Estimated by a model fitted to DFT

Pnma PtSi(011) on Pnma Pt2Ge3(001) by estimated r2SCAN+rVV10 => work per unit area to separate the interface into two free surfaces 2.71 J/m2